Formula  Space group  Functional  Predicted bandgap [eV]
Rh6Pt3Cu  Cccm  ML-r2SCAN  0.00
NiIn2Se4  P-3m1  ML-r2SCAN  0.58
Sr2O2Pt  C2/c  ML-r2SCAN  1.24
La2Ta5Ir4Ru  I4/mmm  ML-r2SCAN  0.00
NiTeSb2  Cmc21  ML-r2SCAN+rVV10  0.00
KBaInP2  C2/m  ML-r2SCAN+rVV10  1.12
Sr3Ti2Sb2O6  Immm  ML-r2SCAN+rVV10  0.00
Al3Cr2MoO14  P63cm  ML-r2SCAN+U  1.22